A fitted model's guesses for real and hypothetical materials (not simulated directly).

Calculations on tetragonal Y4TiN5 (space group I4/m) with ML-r²SCAN yield a plasma frequency of 3.35 eV. Calculations on Y5PdSe4 (space group C2/m) with ML-r²SCAN yield a plasma frequency of 2.51 eV.